Properties predicted by machine learning for known or invented materials:

Task: estimate the ML-r2SCAN+rVV10 result for bilayer IrSe2 (remark: this method failed a lab check).
Answer: W_sep 0.612 J/m²

Task: estimate the ML-r2SCAN result for Na2BeTiO4 (sodium beryllium titanium oxide) (space group I-4, No. 82).
Answer: shear modulus of elasticity 35.6 GPa

Task: estimate the ML-r2SCAN with HSE06 band edges result for TaGe2 deposited on AlN(0001) (remark: this method failed a lab check).
Answer: n-SBH 2.66 eV

Q: What does ML-r2SCAN with HSE06's shift give for amorphous La51Zr44Pb5 oxide (remark: a learned potential made the glass; this method failed a lab check)?
A: The predicted E_Tauc is 4.55 eV.